Machine-learning estimates, not calculations

Task: estimate the estimated r²SCAN+rVV10 result for ZrH2 (101) covered by V (110).
Answer: separation work 3.38 J/m2

Task: estimate the estimated r²SCAN+rVV10 result for Ca (111) covered by Nb4O5 (201).
Answer: separation work 1.8 J/m2

Q: What does estimated r²SCAN+rVV10 give for WSe2 (0001) covered by Cr2AlC (10-10) (remark: this method failed a lab check: work of separation)?
A: The separation work is 0.46 J/m2.

Q: What does estimated r²SCAN+rVV10 give for Al (001) bonded to TaSi2 (10−11) (remark: this method has passed no lab check, and failed one on pairs that react)?
A: The ideal work of separation (W_sep) is 2.63 J/m2.

Q: What does estimated r²SCAN+rVV10 give for Im-3m Fe(100) on Fm-3m Th(100)?
A: The separation work is 3.55 J/m2.

Q: What does estimated r²SCAN+rVV10 give for Fm-3m LaSe(100) on Pm-3m MgAu(110)?
A: The separation work is 1.17 J/m2.

Q: What does estimated r²SCAN+rVV10 give for MgPdF6 (01-12) covered by HfIr3 (111) (remark: this method failed a lab check: work of separation)?
A: The separation work is 2.97 J/m2.

Q: What does estimated r²SCAN+rVV10 give for InTe (110) covered by LaZn (111)?
A: The separation work is 2.06 J/m2.

Q: What does estimated r²SCAN+rVV10 give for PtSe2 (0001) covered by LaCu2 (0001)?
A: The separation work is 1.63 J/m2.

Q: What does estimated r²SCAN+rVV10 give for InP (111)B covered by Re (0001) (remark: this method failed a lab check: work of separation)?
A: The separation work is 3.34 J/m2.

Task: estimate the estimated r²SCAN+rVV10 result for Pd2Si (10-10) covered by RhTe (10-10).
Answer: separation work 1.74 J/m2

Task: estimate the estimated r²SCAN+rVV10 result for Pd (111) covered by W5Si3 (110).
Answer: separation work 4.83 J/m2

Task: estimate the estimated r²SCAN+rVV10 result for Ba3As2O8 (0001) covered by Au (110) (remark: this method failed a lab check: work of separation).
Answer: separation work 0.52 J/m2

Q: What does estimated r²SCAN+rVV10 give for Mo2N (001) covered by NdGa2 (10-12)?
A: The separation work is 2.72 J/m2.

Q: What does estimated r²SCAN+rVV10 give for Ta2B (001) covered by Ir (100)?
A: The separation work is 6.57 J/m2.

Task: estimate the estimated r²SCAN+rVV10 result for Pbca HfO2(010) on Pnma La2TiO5(100).
Answer: separation work 2.34 J/m2

Task: estimate the estimated r²SCAN+rVV10 result for Cmcm ScGe(111) on Pbam Ru5Si3(010).
Answer: separation work 3.06 J/m2

Q: What does estimated r²SCAN+rVV10 give for NiO (100) covered by PbSe (100)?
A: The separation work is 0.77 J/m2.

Task: estimate the estimated r²SCAN+rVV10 result for Fm-3m InTe(111) on R-3m NaHoS2(0001) (remark: this method failed a lab check: work of separation).
Answer: separation work 0.67 J/m2

Task: estimate the estimated r²SCAN+rVV10 result for HgIn (01-12) covered by ZrGe (001).
Answer: separation work 1.47 J/m2

Q: What does estimated r²SCAN+rVV10 give for NbRu (111) covered by Mn2Au (001)?
A: The separation work is 4.06 J/m2.

Q: What does estimated r²SCAN+rVV10 give for MgBr2 (0001) covered by Bi (0001) (remark: this method failed a lab check: work of separation)?
A: The separation work is 0.22 J/m2.

Task: estimate the estimated r²SCAN+rVV10 result for In(101) on SnO2(100) (rutile structure) (remark: this method failed a lab check: a work of adhesion's change between two substrates).
Answer: ideal work of separation (W_sep) 1.01 J/m2

Task: estimate the estimated r²SCAN+rVV10 result for AgCoO2 (0001) covered by Li2Se (111).
Answer: separation work 1.72 J/m2

Q: What does estimated r²SCAN+rVV10 give for ScPd3 (111) covered by TiIr3 (110)?
A: The separation work is 3.84 J/m2.

Task: estimate the estimated r²SCAN+rVV10 result for Cmcm NbB(111) on Pnma Co2Si(001).
Answer: separation work 4.45 J/m2

Q: What does estimated r²SCAN+rVV10 give for Hf2S (0001) covered by CoAl (110)?
A: The separation work is 4.17 J/m2.

Q: What does estimated r²SCAN+rVV10 give for HfGe2 (010) covered by hexagonal Co (0001)?
A: The separation work is 3.64 J/m2.

Task: estimate the estimated r²SCAN+rVV10 result for TiSi2 (001) (Fddd) covered by Ni3N (0001).
Answer: separation work 4.93 J/m2

Q: What does estimated r²SCAN+rVV10 give for BaGeF6 (11-20) covered by Au (100) (remark: this method failed a lab check: work of separation)?
A: The separation work is 0.36 J/m2.

Q: What does estimated r²SCAN+rVV10 give for P63/mmc Nb2GaC(0001) on F-43m GaN(111)A (remark: this method failed a lab check: work of separation)?
A: The separation work is 5.09 J/m2.

Task: estimate the estimated r²SCAN+rVV10 result for R-3m GeSb2Te4(0001) on I-42d CaGeN2(110).
Answer: separation work 0.41 J/m2